Estimates for ideal, clean interfaces

Q: What does ML-estimated r²SCAN+rVV10 give for vanadium(110)/barium fluoride (111) (fluorite type) (remark: this method failed a lab check: a work of adhesion's change between two substrates)?
A: The interfacial cleavage energy is 0.84 J/m².

Task: estimate the ML-estimated r²SCAN+rVV10 result for Fm-3m Cu(110) on P-421m BaSe3(100) (remark: this method failed a lab check: work of separation).
Answer: work of separation (WoS) 2.02 J/m²

Task: estimate the ML-estimated r²SCAN+rVV10 result for P63/mmc Ti3AlC2(0001) on F-43m CdTe(111)A (remark: this method failed a lab check: work of separation).
Answer: work of separation (WoS) 2.38 J/m²

Task: estimate the ML-estimated r²SCAN+rVV10 result for Fm$\bar{3}$m triiron silicide (110) grown on Pnnm indium monosulfide (010) (remark: this method failed a lab check: work of separation).
Answer: work of separation (WoS) 2.37 J/m²

Task: estimate the ML-estimated r²SCAN+rVV10 result for Pnma lead chloride (001) grown on R$\bar{3}$m cadmium chloride (0001).
Answer: work of separation (WoS) 0.21 J/m²

Task: estimate the ML-estimated r²SCAN+rVV10 result for P6$_{3}$/mmc neodymium(0001) grown on Cmcm vanadium monoboride (001).
Answer: work of separation (WoS) 3.39 J/m²

Task: estimate the ML-estimated r²SCAN+rVV10 result for P-6m2 WC(10-10) on P4/mmm MnPd(001).
Answer: work of separation (WoS) 5.11 J/m²

Task: estimate the ML-estimated r²SCAN+rVV10 result for I-43d Cu15Si4(100) on Pm-3m RbCaF3(100) (remark: this method failed a lab check: work of separation).
Answer: work of separation (WoS) 0.63 J/m²

Task: estimate the ML-estimated r²SCAN+rVV10 result for Fm$\bar{3}$m platinum(100) grown on P6$_{3}$/mmc magnesium(0001).
Answer: work of separation (WoS) 4.51 J/m²

Q: What does ML-estimated r²SCAN+rVV10 give for P63/mmc Tc(10-10) on R-3c NaNO3(10-14) (remark: this method failed a lab check: work of separation)?
A: The work of separation (WoS) is 0.78 J/m².

Q: What does ML-estimated r²SCAN+rVV10 give for Fm$\bar{3}$m lithium hydride (100) grown on Cmc2$_{1}$ barium zinc fluoride (010)?
A: The work of separation (WoS) is 0.58 J/m².

Task: estimate the ML-estimated r²SCAN+rVV10 result for Fm-3m Pt(111) on I-42m Cu2WS4(001) (remark: this method failed a lab check: work of separation).
Answer: work of separation (WoS) 1.28 J/m²

Q: What does ML-estimated r²SCAN+rVV10 give for lead(001)/Ti-terminated titanium silicon carbide (0001) (312 MAX type) (remark: this method has passed no lab check, and failed one on pairs that react)?
A: The interfacial cleavage energy is 2.49 J/m².

Q: What does ML-estimated r²SCAN+rVV10 give for P6$_{3}$/mmc molybdenum ditelluride (0001) grown on Cmcm thallium iodide (001)?
A: The work of separation (WoS) is 0.3 J/m².

Q: What does ML-estimated r²SCAN+rVV10 give for R$\bar{3}$m boron subarsenide (10$\bar{1}$1) grown on P3$_{1}$21 tellurium(10$\bar{1}$0)?
A: The work of separation (WoS) is 1.71 J/m².

Q: What does ML-estimated r²SCAN+rVV10 give for P6$_{3}$/mcm Nb$_{5}$N$_{6}$(10$\bar{1}$0) grown on I$\bar{4}$2m copper tungsten sulfide (001) (remark: this method failed a lab check: work of separation)?
A: The work of separation (WoS) is 1.41 J/m².

Q: What does ML-estimated r²SCAN+rVV10 give for C2/m Nb$_{2}$Se(100) grown on Fm$\bar{3}$m tin telluride (100) (remark: this method failed a lab check: work of separation)?
A: The work of separation (WoS) is 1.17 J/m².

Q: What does ML-estimated r²SCAN+rVV10 give for Fm$\bar{3}$m yttrium antimonide (100) grown on R3m germanium telluride (11$\bar{2}$0) (remark: this method failed a lab check: work of separation)?
A: The work of separation (WoS) is 0.76 J/m².

Task: estimate the ML-estimated r²SCAN+rVV10 result for Pm$\bar{3}$m MgAu(100) grown on R$\bar{3}$m RbLuO$_{2}$(10$\bar{1}$4) (remark: this method failed a lab check: work of separation).
Answer: work of separation (WoS) 0.84 J/m²

Q: What does ML-estimated r²SCAN+rVV10 give for Ta(110) on B-ended YB2(0001) (aluminium diboride structure) (remark: this method has passed no lab check, and failed one on pairs that react)?
A: The interfacial cleavage energy is 6.91 J/m².

Q: What does ML-estimated r²SCAN+rVV10 give for I4/mmm Pt2Si(100) on Fm-3m Li2S(110) (remark: this method failed a lab check: work of separation)?
A: The work of separation (WoS) is 1.14 J/m².

Q: What does ML-estimated r²SCAN+rVV10 give for Fm$\bar{3}$m Co$_{2}$FeSi(110) grown on P6$_{3}$/mmc trititanium aluminide (0001)?
A: The work of separation (WoS) is 4.41 J/m².

Q: What does ML-estimated r²SCAN+rVV10 give for Cu3Au(111) on CoSi(001) (FeSi structure) (remark: this method has passed no lab check, and failed one on pairs that react)?
A: The interfacial cleavage energy is 2.9 J/m².

Q: What does ML-estimated r²SCAN+rVV10 give for Im-3m Na(100) on Pm-3m BaMoO3(100)?
A: The work of separation (WoS) is 1.37 J/m².

Task: estimate the ML-estimated r²SCAN+rVV10 result for Fm-3m LaSb(100) on Pa-3 ZnSe2(100) (remark: this method failed a lab check: work of separation).
Answer: work of separation (WoS) 1.01 J/m²

Task: estimate the ML-estimated r²SCAN+rVV10 result for sodium(110)/strontium fluoride (110) (fluorite type) (remark: this method failed a lab check: a work of adhesion's change between two substrates).
Answer: interfacial cleavage energy 0.46 J/m²

Q: What does ML-estimated r²SCAN+rVV10 give for I4/mmm TaNi$_{2}$(001) grown on I$\bar{4}$2d copper gallium diselenide (110) (remark: this method failed a lab check: work of separation)?
A: The work of separation (WoS) is 2.26 J/m².

Task: estimate the ML-estimated r²SCAN+rVV10 result for P6$_{3}$/mmc Ti$_{2}$GaC(0001) grown on Pa$\bar{3}$ platinum diphosphide (110) (remark: this method failed a lab check: work of separation).
Answer: work of separation (WoS) 4.31 J/m²

Q: What does ML-estimated r²SCAN+rVV10 give for P6$_{3}$/mmc magnesium(10$\bar{1}$0) grown on P4/nmm NaMgAs(001) (remark: this method failed a lab check: work of separation)?
A: The work of separation (WoS) is 0.46 J/m².

Q: What does ML-estimated r²SCAN+rVV10 give for P2$_{1}$3 PtAl(110) grown on P2$_{1}$/c Pt$_{5}$Se$_{4}$(001)?
A: The work of separation (WoS) is 1.86 J/m².

Task: estimate the ML-estimated r²SCAN+rVV10 result for Pm$\bar{3}$m ZrRh$_{3}$(100) grown on P2$_{1}$/m zirconium triselenide (001) (remark: this method failed a lab check: work of separation).
Answer: work of separation (WoS) 2.15 J/m²

Task: estimate the ML-estimated r²SCAN+rVV10 result for I4/mcm Hf2Si(101) on Cmcm HfTe5(010).
Answer: work of separation (WoS) 1.4 J/m²